Output of a DFT surrogate for materials that may not exist (not first-principles results):

NOF [P21] by ML-r²SCAN+rVV10 => ω_LO,max at Γ 1975 1/cm
Ca3SiS5 [I4/mcm] by ML-r²SCAN+rVV10 => ω_LO,max at Γ 608 1/cm
NaCrF4 [P2_1/c] by ML-r²SCAN+U => ω_LO,max at Γ 683 1/cm
CsZr2(AsO4)3 [R-3c] by ML-r2SCAN meta-GGA => ω_LO,max at Γ 1006 1/cm
TlY(CO3)2 [C2/c] by ML-r2SCAN meta-GGA => ω_LO,max at Γ 1595 1/cm
rubidium tetrathioarsenate [Pnma] by ML-r²SCAN+rVV10 => ω_LO,max at Γ 424 1/cm
tantalum oxytrifluoride [Aem2] by ML-r²SCAN+rVV10 => ω_LO,max at Γ 973 1/cm
CuV(MnO4)2 [P2_1/m] by ML-r2SCAN meta-GGA => ω_LO,max at Γ 871 1/cm